Machine-learning estimates, not calculations

With ML-predicted r2SCAN+rVV10, we obtain for HfSiS(001) [P4/nmm] on HfZrO₄(101) [P1̄] [baddeleyite (-101)] (remark: this method failed a lab check: work of separation) a work of separation per unit area of 1 J m-2.
Calculations on a film of Cu(111) on Ti-terminated Ti₂AlN(0001) with ML-predicted r2SCAN+rVV10 (remark: this method has passed no lab check, and failed one on pairs that react) yield an interface separation energy of 4.5 J m-2.
With ML-predicted r2SCAN+rVV10, we obtain for SrHg(111) [Pm3̄m] on Co(0001) [P6₃/mmc] a work of separation per unit area of 2.1 J m-2.
With ML-predicted r2SCAN+rVV10, we obtain for La₂O₂S(011̄1) [P3̄m1] on La₂O₂Se(011̄1) [P3̄m1] a work of separation per unit area of 1.5 J m-2.